At the ML-r2SCAN meta-GGA level, the largely disordered Cd–a-ZrO2 interface (remark: a learned potential made the glass) shows a rigid work of separation of 0.5 J/m^2.

According to ML-r2SCAN meta-GGA, Pt3Al2Si (#63) has a bulk modulus B0 of 186 GPa.